Properties predicted by machine learning for real and hypothetical materials (not simulated directly)

At the ML-r²SCAN level, Mn2ZnGa (I4/mmm) shows a Debye-averaged speed of sound of 3.05 km s⁻¹. According to ML-r2SCAN+U, Li2NiSiO4 (Pc) has a Debye-averaged speed of sound of 4.30 km s⁻¹. At the ML-r²SCAN level, La3TiAlSnPS10 (P6_3) shows a Debye-averaged speed of sound of 2.74 km s⁻¹. At the ML-r²SCAN level, Cs2Cu2SnS4 (Ibam) shows a Debye-averaged speed of sound of 2.04 km s⁻¹. At the ML-r²SCAN level, MgCu2Sn (Fm-3m) shows a Debye-averaged speed of sound of 2.37 km s⁻¹. According to ML-r²SCAN, Ti2MnPt3P4 (P-4m2) has a Debye-averaged speed of sound of 2.55 km s⁻¹. At the ML-r²SCAN level, Hf2MnAl3 (R-3m) shows a Debye-averaged speed of sound of 3.87 km s⁻¹. At the ML-r²SCAN level, Sr3CoPd3Ge2 (P-62m) shows a Debye-averaged speed of sound of 2.25 km s⁻¹. At the ML-r²SCAN level, Hf5Mg4Al6Ir6Pt9 (Cmcm) shows a Debye-averaged speed of sound of 2.73 km s⁻¹. According to ML-r2SCAN+rVV10, Ag3NbS2Se2 (Cmm2) has a Debye-averaged speed of sound of 1.64 km s⁻¹. According to ML-r²SCAN, ZrAl2Zn20 (Fd-3m) has a Debye-averaged speed of sound of 3.02 km s⁻¹. According to ML-r²SCAN, Ni2AuIn (Fm-3m) has a Debye-averaged speed of sound of 1.90 km s⁻¹. According to ML-r2SCAN+U, Mg3Fe4(SbSe4)6 (P-1) has a Debye-averaged speed of sound of 1.88 km s⁻¹. At the ML-r²SCAN level, YbScAlGaRh4 (P-1) shows a Debye-averaged speed of sound of 2.93 km s⁻¹. According to ML-r2SCAN+rVV10, EuLa2Te4 (Cccm) has a Debye-averaged speed of sound of 2.06 km s⁻¹. According to ML-r2SCAN+rVV10, Sc2OSe2 (I4_1md) has a Debye-averaged speed of sound of 3.08 km s⁻¹. At the ML-r²SCAN level, Sr2Mg10TcRh3 (P3m1) shows a Debye-averaged speed of sound of 2.77 km s⁻¹. At the ML-r²SCAN level, Ca3GeO (Pm-3m) shows a Debye-averaged speed of sound of 4.52 km s⁻¹. According to ML-r²SCAN, MnPd4In (Cmmm) has a Debye-averaged speed of sound of 2.39 km s⁻¹. According to ML-r²SCAN, NiFe4Ga (F-43m) has a Debye-averaged speed of sound of 3.25 km s⁻¹. At the ML-r²SCAN level, Na2Si17Ir7 (Fm-3m) shows a Debye-averaged speed of sound of 3.14 km s⁻¹. According to ML-r²SCAN, Mn2O2S (I4/mmm) has a Debye-averaged speed of sound of 3.73 km s⁻¹. According to ML-r2SCAN+rVV10, La6PtP2Po3 (C2/m) has a Debye-averaged speed of sound of 2.25 km s⁻¹. According to ML-r²SCAN, SmOsSc3 (I4mm) has a Debye-averaged speed of sound of 2.18 km s⁻¹. According to ML-r²SCAN, MgNiIrZn (F-43m) has a Debye-averaged speed of sound of 2.83 km s⁻¹. According to ML-r²SCAN, Ra3Ir2O7 (I4/mmm) has a Debye-averaged speed of sound of 2.58 km s⁻¹. According to ML-r2SCAN+U, Sr2MnReO6 double perovskite has a Debye-averaged speed of sound of 3.23 km s⁻¹. According to ML-r2SCAN+rVV10, LaMg5Bi4 (C2/c) has a Debye-averaged speed of sound of 1.81 km s⁻¹. At the ML-r²SCAN level, Sr2Au4Zn3Sn (P-4m2) shows a Debye-averaged speed of sound of 1.52 km s⁻¹. According to ML-r2SCAN+rVV10, CsRbNd2S8 (P2_1) has a Debye-averaged speed of sound of 2.36 km s⁻¹. According to ML-r²SCAN, Mg7CdF12 (P-1) has a Debye-averaged speed of sound of 3.59 km s⁻¹. According to ML-r²SCAN, Sm(SO4)(OH) (P2_1/c) has a Debye-averaged speed of sound of 3.19 km s⁻¹.